Machine-learning estimates, not calculations

Pm-3m TbZn(110) on Pm-3m ScRh3(110); ML-estimated r2SCAN+rVV10; work of separation (WoS): 3.9 J m⁻²
Cmcm NbB(001) on Pbcn Mo2C(101); ML-estimated r2SCAN+rVV10; work of separation (WoS): 4.9 J m⁻²
HgPo(100)/Bi2Ru2O7(100); ML-estimated r2SCAN+rVV10; work of separation (WoS): 1.1 J m⁻²
RbAlF4(001)/Cs2Se3(010); ML-estimated r2SCAN+rVV10; work of separation (WoS): 0.2 J m⁻²
Au(100)/Ba4Sb2O(001); ML-estimated r2SCAN+rVV10 (remark: this method failed a lab check: work of separation); work of separation (WoS): 1.2 J m⁻²
NaCl(110)/InSb(110); ML-estimated r2SCAN+rVV10; work of separation (WoS): 0.2 J m⁻²
hexagonal YSi2(10-11)/Ir3Si(110); ML-estimated r2SCAN+rVV10; work of separation (WoS): 5 J m⁻²